Estimated by a model fitted to DFT

ferroelectric orthorhombic HfO2, Ag–B complex (Ag_Hf–B_Hf) / estimated hybrid DFT (HSE06) / Eb (isolated defects minus complex) for EF at the CBM -0.64 eV
4H-SiC, N–Zr complex (N_C–Zr_Si) / ML-predicted hybrid DFT (HSE06) (remark: shallow levels aren't counted) / ε(+/0) − Ev 2.27 eV
diamond (C), pair made of substitutional S and substitutional vanadium / ML-hybrid DFT (HSE06) (remark: shallow levels aren't counted) / ε(2+/+) − Ev 0.99 eV
w-AlN, Ca–Fe complex (Ca_Al–Fe_Al) / ML-estimated hybrid DFT (HSE06) / Eb (isolated defects minus complex) for EF at the CBM -0.43 eV
θ-Al2O3, Cl–Na complex (Cl_i–Na_i) / estimated hybrid DFT (HSE06) (remark: shallow levels aren't counted) / Ec − ε(2+/+) 4.72 eV
wurtzite GaN (P63mc), Li–N complex (Li_Ga–N_i) / surrogate hybrid DFT (HSE06) (remark: shallow levels aren't counted) / ε(2+/+) − Ev 0.57 eV
BN (F-43m), Ni–vacancy complex (Ni_B–V_B) / ML-predicted hybrid DFT (HSE06) / Eb (isolated defects minus complex) for Ni_B[+] + V_B[0] → (Ni_B–V_B)[+] 1.97 eV
baddeleyite (ZrO2), Ti–Co complex (Ti_Zr–Co_i) / ML-hybrid DFT (HSE06) / Eb (isolated defects minus complex) for neutral pair from neutral constituents 0.9 eV
low quartz (SiO2), Ga–Li complex (Ga_O–Li_i) / surrogate hybrid DFT (HSE06) / Eb (isolated defects minus complex) for Ga_O[3+] + Li_i[+] → (Ga_O–Li_i)[4+] -1.53 eV
ZnO (P63mc), C migration by the interstitial mechanism, wurtzite, charge -2 / surrogate DFT (r2SCAN) / migration barrier 1.46 eV
ZrHfO4 (Pc), Al–vacancy complex (Al_Zr–V_Zr), alloy with ordered site occupancy / surrogate hybrid DFT (HSE06) (remark: shallow levels aren't counted) / ε(3-/5-) − Ev 2.22 eV
monoclinic Ga2O3, Be–Mo complex (Be_Ga–Mo_Ga) / ML-estimated hybrid DFT (HSE06) / Eb (isolated defects minus complex) for Be_Ga[-] + Mo_Ga[+] → (Be_Ga–Mo_Ga)[0] 0.55 eV